Estimates, from a fitted model

Specification: ML-estimated lattice parameter a of intermetallic Ti0.216Ta0.864Nb0.9Cr4.02 (Fd-3m), 6.7 angstroms